At the ML-HSE06 + spin-orbit coupling level, a GaAs$_{1-x}$Sb$_{x}$ (x = 0.625)/Al$_{0.375}$Ga$_{0.625}$As$_{0.375}$Sb$_{0.625}$ heterostructure on a (001) Cd$_{0.375}$Mg$_{0.625}$S substrate (remark: this method failed a lab check) shows a conduction band discontinuity ΔE$_{c}$ (positive if higher in Al$_{0.375}$Ga$_{0.625}$As$_{0.375}$Sb$_{0.625}$) of 0.18 eV.

According to ML-r2SCAN with HSE06 band edges, the ScNiGa$_{2}$/Ga$_{2}$AsSb (001) contact (remark: this method failed a lab check) has a Schottky barrier Φ$_{n}$ of -0.05 eV.

According to ML-r2SCAN+rVV10, KLiAlTlTe$_{4}$ [Pm, #6] has a bulk modulus B of 21.7 GPa.

At the ML-r²SCAN level, a (11$\bar{2}$1) slab of Ta$_{4}$GaAlC$_{2}$ [P$\bar{6}$m2, #187] shows a specific surface energy of 2.39 J/m^2.

According to ML-r2SCAN with HSE06 band edges, a Pr-on-Li substitution in LiHo$_{3}$Ge$_{2}$O$_{8}$F$_{2}$ [C2/c, #15] (growth conditions most conducive to defect formation) (remark: further charges may be stable) has a defect formation enthalpy with the Fermi energy at midgap of 0.64 eV.

At the ML-r²SCAN level, Al$_{7}$RuW$_{12}$O$_{48}$ [P1, #1] shows an E$_{form}$ of -2.51 eV per atom.

At the ML-r2SCAN+U level, Fe2MoO4 [C2/m] shows a modulus of elasticity in shear of 56 GPa.

At the ML-PBEsol level, ScS2 [P-3m1] shows a room-temperature resistivity of 37.9 μΩ cm.

According to ML-r2SCAN+rVV10, Cs$_{2}$Sr$_{9}$La$_{3}$P$_{10}$N$_{9}$ [P2$_{1}$3, #198] (remark: without LO-TO splitting) has a highest Γ-point phonon frequency of 1082 cm^-1.

At the ML-DD-r2SCANH with spin-orbit coupling level, Ba$_{2}$Ru$_{3}$Br$_{6}$N$_{9}$Cl$_{4}$ [P$\bar{1}$, #2] shows a predicted E$_{g}$ of 1.92 eV.

At the ML-r2SCAN with HSE06 band edges level, Nb on Th's site in PdThSe2 [P3m1] (remark: further charges may be stable) shows a transition level ε(−/0) measured from the VBM of 0.97 eV.

According to ML-r2SCAN+U, K2Np3O8(TeO3)2 [P-1] (at 300 K) has an isotopically pure κ$_{ph}$ of 1.36 W m⁻¹ K⁻¹.

According to ML-r2SCAN+rVV10 with HSE06 band edges, Cd(0001) on TiO2-ended BaTiO3(001) (cubic perovskite structure) has a Schottky barrier Φ$_{n}$ of -0.05 eV.

According to ML-r2SCAN+rVV10, the LaMg$_{3}$ (111) (Fm$\bar{3}$m)/Sb$_{2}$Se$_{3}$ (101) (Pnma) interface, fit 2 (remark: this method failed a lab check) has an interface separation energy of 2.29 J/m^2.

At the ML-r2SCAN with HSE06's shift level, melt-quenched amorphous bismuth hafnium oxynitride (Bi$_{0.56}$Hf$_{0.44}$O$_{0.842}$N$_{0.585}$) (remark: a learned potential made the glass; this method failed a lab check) shows a predicted Tauc gap energy E$_{T}$ of 2.60 eV.

According to ML-r2SCAN+rVV10, a (10$\bar{1}$4) slab of SnAs$_{2}$S$_{6}$ [R3, #146] (from the bulk band edges) has an ionisation energy of 6.40 eV.

According to ML-r²SCAN, melt-quenched amorphous P$_{0.62}$Ge$_{0.21}$Se$_{0.17}$ (remark: a learned potential made the glass) has a low-frequency dielectric constant of 11.8.

According to ML-r2SCAN+rVV10, the ZrCl$_{2}$ (0001) (R3m)/ZnSb$_{2}$O$_{6}$ (100) (P4$_{2}$/mnm) interface (remark: this method failed a lab check) has an interface separation energy of 0.37 J/m^2.

At the ML-RPBE level, a (10$\bar{1}$0) slab of Ho$_{4}$Zn$_{3}$Ga$_{3}$Si$_{2}$ [P6$_{3}$/mmc, #194] shows an E$_{ads}$(H) from RPBE of -0.57 eV.

According to ML-r²SCAN, ZrSi$_{2}$O$_{6}$ [C2/c, #15] has an average LTC at 300 K excluding isotope scattering, from r2SCAN Boltzmann transport calculations of 8.9 W m⁻¹ K⁻¹.

According to ML-r2SCAN with HSE06 band edges, the ZrRh$_{3}$/InGaP$_{2}$ (001) contact (remark: this method failed a lab check) has a Schottky barrier Φ$_{n}$ of 0.76 eV.

At the ML-r2SCAN+rVV10 level, PtGe$_{2}$Te$_{2}$Se$_{2}$ [C2/m, #12] shows an average electron effective mass of 0.256 m_e.

At the ML-r²SCAN level, ZrMnBi [P$\bar{6}$2m, #189] shows a modulus of elasticity in shear of 36.7 GPa.

At the ML-r²SCAN level, a-HfO$_{2}$ covered by InNi (remark: a learned potential made the glass) shows an unrelaxed W$_{sep}$ of 0.51 J/m^2.